Neural-network predictions for possibly hypothetical materials

tantalum nitride (10-10) [P-6m2] deposited on chrome carbide (100), coincidence cell 4 by ML-r2SCAN+rVV10 (remark: this method failed a lab check) => ideal work of separation (W_sep) 3.63 J/m^2
BaCaO4 in P21/c by ML-DFT (r2SCAN) => conduction-band effective mass 1.09 mₑ
InRu7Ti6 in R-3, (21-34) surface by ML-DFT (r2SCAN) => vacuum work function 3.90 eV
C14H30CuN8O2S2 in P-1 by ML-r2SCAN+rVV10 => conduction-band effective mass 29 mₑ
C24H28O11W2 in C2 by ML-hybrid DFT (HSE06) => predicted VBM–CBM gap 3.79 eV
As3BaMn3 in P63/m by ML-DFT (r2SCAN) => predicted VBM–CBM gap 0.00 eV
melt-quenched amorphous Hf–Y–Nb–O (25.6 at.% Hf, 6.5 at.% Y, 2 at.% Nb and 65.9 at.% O) by ML-r2SCAN+rVV10 (remark: a learned potential made the glass) => energy of formation from the elements -3.72 eV per atom
CrCoPt6 in Fm-3m by ML-DFT (r2SCAN) => formation energy per atom -0.21 eV per atom